Surrogate-model predictions for known or invented materials (not simulated directly).

Compound & Symmetry & Functional & Remark & Result \\
\hline
melt-quenched amorphous aluminum silicon yttrium oxide (Si/(Al+Si+Y) = 0.41, Y/(Al+Si+Y) = 0.09) & - & ML-r²SCAN & a learned potential made the glass & predicted E$_g$ (with band tails) 4.50 eV \\
ditungsten boride/aluminum antimonide (110) contact & - & ML-r²SCAN with HSE06 band edges & this method failed a lab check & n-SBH 0.74 eV \\
(20$\bar{2}$1) trigonal Hf$_3$OsPt$_2$ surface & P$\bar{3}$m1 & ML-r²SCAN & - & work function 3.84 eV \\
Nb7Fe4Ir10Ru & I-4 & ML-r²SCAN & - & resistivity ρ at 300 K 74 μΩ·cm \\